compound  space group  method  stiffness matrix element C13 [GPa]
La5Co2Au  P-6m2  ML-r²SCAN  31
tetragonal TiMn2Ge2  I4/mmm  ML-r²SCAN  66
orthorhombic BaMg3Cu3  Pmmn  ML-r²SCAN  30
Na3Np3VS8  Amm2  ML-r²SCAN  28
trigonal SrSbAsO6  P312  ML-r²SCAN  53
monoclinic ReSe3F  P2_1/c  ML-r²SCAN+rVV10  16
orthorhombic UAu  Cmcm  ML-r²SCAN  84
PdSe2O5  Cmcm  ML-r²SCAN+rVV10  20